A fitted model's guesses for real and hypothetical materials (not simulated directly):

We ran ML-r2SCAN+rVV10 with HSE06 band edges on a Si vacancy defect in ordered CdGe<sub>0.5</sub>Si<sub>0.5</sub>P<sub>2</sub> (I-4) (under the most favorable growth conditions for the defect) (remark: further charges may be stable) and found that its formation energy (E<sub>F</sub> = E<sub>g</sub>/2) is 1.70 eV. When a Pu vacancy defect in AlO<sub>3</sub>Pu (Pm-3m) (under the most favorable growth conditions for the defect) is calculated with ML-r2SCAN with HSE06 band edges (remark: further charges may be stable), the formation energy (E<sub>F</sub> = E<sub>g</sub>/2) is 0.60 eV. We ran ML-r2SCAN with HSE06 band edges on a Zn vacancy defect in Ag<sub>2</sub>O<sub>4</sub>SiZn (Pmn2<sub>1</sub>) (under the most favorable growth conditions for the defect) (remark: further charges may be stable) and found that its formation energy (E<sub>F</sub> = E<sub>g</sub>/2) is 2.50 eV. When F incorporated on the O sublattice in NaNbO<sub>3</sub> (sodium niobium oxide) (P2/c) (under the most favorable growth conditions for the defect) is calculated with ML-r2SCAN with HSE06 band edges (remark: further charges may be stable), the formation energy (E<sub>F</sub> = E<sub>g</sub>/2) is -0.59 eV. When Al incorporated on the Zn sublattice in ordered BeZn<sub>2</sub>Sn<sub>3</sub>As<sub>1.5</sub>P<sub>4.5</sub> (P2<sub>1</sub>/c) (under the most favorable growth conditions for the defect) is calculated with ML-r2SCAN with HSE06 band edges (remark: further charges may be stable), the formation energy (E<sub>F</sub> = E<sub>g</sub>/2) is 0.39 eV. We ran ML-r2SCAN with HSE06 band edges on Cl on O's site in Ca2CdO3 (Immm) (in the growth that favours it most) (remark: further charges may be stable) and found that its formation energy (E<sub>F</sub> = E<sub>g</sub>/2) is 1.40 eV. We ran ML-r2SCAN+rVV10 with HSE06 band edges on S on P's site in In4AsP3 (P-43m) (in the growth that favours it most) (remark: further charges may be stable) and found that its formation energy (E<sub>F</sub> = E<sub>g</sub>/2) is -0.09 eV. We ran ML-r2SCAN with HSE06 band edges on a native Hg interstitial in HgMn<sub>6</sub>O<sub>13</sub> (P-1) (under the most favorable growth conditions for the defect) (remark: further charges may be stable) and found that its formation energy (E<sub>F</sub> = E<sub>g</sub>/2) is 1.61 eV. When Si on B's site in Ca3(BO3)2 (R-3c) (in the growth that favours it most) is calculated with ML-r2SCAN with HSE06 band edges (remark: further charges may be stable), the formation energy (E<sub>F</sub> = E<sub>g</sub>/2) is 2.06 eV. We ran an ML model of the study of a defect (r2SCAN, against HSE06's band edges) on Fe incorporated on the Co sublattice in Co<sub>4</sub>Hf<sub>2</sub>Sb<sub>4</sub>ScTa (P-42m) (remark: further charges may be stable) and found that its defect formation energy (DFE) with E<sub>F</sub> at the center of the band gap, under defect-favoring growth conditions is 0.49 eV. When Ge incorporated on the vanadium sublattice in TbVO<sub>4</sub> (terbium orthovanadate) (I4<sub>1</sub>/a) is calculated with an ML model of the study of a defect (r2SCAN, against HSE06's band edges) (remark: further charges may be stable), the defect formation energy (DFE) with E<sub>F</sub> at the center of the band gap, under defect-favoring growth conditions is 0.49 eV. We ran ML-r2SCAN with HSE06 band edges on Mg incorporated on the Al sublattice in AlAuTe<sub>2</sub> (Ibam) (under the most favorable growth conditions for the defect) (remark: further charges may be stable) and found that its formation energy (E<sub>F</sub> = E<sub>g</sub>/2) is 0.61 eV. When Ti incorporated on the vanadium sublattice in triclinic magnesium pyrovanadate (under the most favorable growth conditions for the defect) is calculated with ML-r2SCAN with HSE06 band edges (remark: further charges may be stable), the formation energy (E<sub>F</sub> = E<sub>g</sub>/2) is 1.46 eV. We ran ML-r2SCAN with HSE06 band edges on a F vacancy defect in Ag<sub>5</sub>F<sub>12</sub>Pd<sub>2</sub> (P-1) (under the most favorable growth conditions for the defect) (remark: further charges may be stable) and found that its formation energy (E<sub>F</sub> = E<sub>g</sub>/2) is 0.70 eV. We ran ML-r2SCAN+rVV10 with HSE06 band edges on F incorporated on the S sublattice in ordered Hg<sub>0.5</sub>Cd<sub>0.5</sub>Se<sub>0.5</sub>S<sub>0.5</sub> (R3m) (under the most favorable growth conditions for the defect) (remark: further charges may be stable) and found that its formation energy (E<sub>F</sub> = E<sub>g</sub>/2) is 0.76 eV. When interstitial H in NaLi3B4C4 (P-3m1) is calculated with an ML model of the study of a defect (r2SCAN, against HSE06's band edges) (remark: further charges may be stable), the defect formation energy (DFE) with E<sub>F</sub> at the center of the band gap, under defect-favoring growth conditions is 1.64 eV.